Neural-network predictions (not calculations).

compound	symmetry	method	r2SCAN band gap with spin-orbit coupling [eV]
Li7TaSe6	I4cm	ML-r²SCAN + SOC	1.86